Neural-network predictions (not simulated directly).

1. Fm3̄m aluminum(100)/R3̄m KHoS₂(101̄4), lattice match 2: ML-r²SCAN+rVV10 with HSE06 band edges (remark: this method failed a lab check; 4f levels left out) Schottky barrier to the conduction band 0.90 eV
2. Im3̄m molybdenum(100)/F4̄3m aluminum antimonide (100), lattice match 2: ML-r²SCAN+rVV10 with HSE06 band edges (remark: this method failed a lab check) Schottky barrier to the conduction band 1.05 eV
3. Fm3̄m gold(110)/P4₂/mnm iron trigallide (101): ML-r²SCAN+rVV10 with HSE06 band edges (remark: this method failed a lab check) Schottky barrier to the conduction band 0.45 eV
4. Pm3̄m ruthenium aluminide (110)/C2/m magnesium metavanadate (001): ML-r²SCAN+rVV10 with HSE06 band edges (remark: this method failed a lab check) Schottky barrier to the conduction band 0.68 eV
5. Fm3̄m aluminum(111)/Pnma bismuth sulfide (100): ML-r²SCAN+rVV10 with HSE06 band edges (remark: this method failed a lab check) Schottky barrier to the conduction band -0.20 eV
6. Fm-3m LaH2(111) on Ama2 Sr2GeSe4(100): ML-r²SCAN+rVV10 with HSE06 band edges (remark: this method failed a lab check) Schottky barrier to the conduction band 0.27 eV
7. P6̄m2 tungsten carbide (101̄0)/Pmc2₁ TmAlAs₂(100) [wurtzite (11-20)]: ML-r²SCAN+rVV10 with HSE06 band edges (remark: this method failed a lab check; 4f levels left out) Schottky barrier to the conduction band 0.33 eV
8. P6₃/mmc cobalt(0001)/Pnma molybdenum trioxide (100): ML-r²SCAN+rVV10 with HSE06 band edges (remark: this method failed a lab check) Schottky barrier to the conduction band 0.23 eV
9. Pm3̄n niobium-tin(110)/P6₃/mmc gallium selenide (0001): ML-r²SCAN+rVV10 with HSE06 band edges (remark: this method failed a lab check) Schottky barrier to the conduction band 1.29 eV
10. Pnma nickel monosilicide (011)/Cmc2₁ ZrGeTe₄(010): ML-r²SCAN+rVV10 with HSE06 band edges (remark: this method failed a lab check) Schottky barrier to the conduction band 0.39 eV
11. P4/nmm TaMoN(001)/P3̄m1 lanthanum oxysulfide (011̄1): ML-r²SCAN+rVV10 with HSE06 band edges (remark: this method failed a lab check) Schottky barrier to the conduction band 0.67 eV
12. Pnma Fe3C2(100) on P-4m2 CdZnTe2(100) [zincblende (110)], fit 3: ML-r²SCAN+rVV10 with HSE06 band edges (remark: this method failed a lab check) Schottky barrier to the conduction band 0.62 eV